Estimated by a model fitted to DFT

1. Pm-3m HfIr3(100) on Fm-3m K2Te(110): ML-r2SCAN+rVV10 (remark: this method failed a lab check: work of separation) work of separation (WoS) 1.52 J/m²
2. Ti2InN(0001) (P63/mmc) on La2BiO2(103) (I4/mmm): ML-r2SCAN+rVV10 work of separation (WoS) 2.41 J/m²
3. Th(110) (Fm-3m) on TaNi3(010) (Pmmn): ML-r2SCAN+rVV10 work of separation (WoS) 4.27 J/m²
4. SrIn2O4(100) (Pnma) on BAs(111)B (F-43m): ML-r2SCAN+rVV10 work of separation (WoS) 2.1 J/m²
5. BiCuS2(001) (Pnma) on CsH(100) (Fm-3m): ML-r2SCAN+rVV10 work of separation (WoS) 0.39 J/m²
6. Ta3S2(010) (Aem2) on TiW(110) (Fd-3m) [bcc (110)]: ML-r2SCAN+rVV10 work of separation (WoS) 2.46 J/m²
7. YZn(110) (Pm-3m) on Cd(0001) (P63/mmc): ML-r2SCAN+rVV10 work of separation (WoS) 1.76 J/m²
8. ZrRu(100) (Pm-3m) on HgIn(10-14) (R-3m): ML-r2SCAN+rVV10 work of separation (WoS) 3.2 J/m²
9. Te(10-10) (P3121) on RbNdO2(0001) (R-3m): ML-r2SCAN+rVV10 work of separation (WoS) 0.46 J/m²
10. V3Sb(111) (Pm-3n) on LaPb3(111) (Pm-3m): ML-r2SCAN+rVV10 work of separation (WoS) 2.38 J/m²
11. Fm-3m PrH2(110) on Fm-3m Au(100): ML-r2SCAN+rVV10 work of separation (WoS) 2.18 J/m²
12. P-3m1 MgO2H2(0001) on P-3m1 MgAl2C2(10-11): ML-r2SCAN+rVV10 work of separation (WoS) 0.77 J/m²